Machine-learning estimates, not calculations

[ML-r2SCAN] SrTiO3 [I4/mcm], migration of interstitial F, tetragonal, charge +1: migration enthalpy = 1.84 eV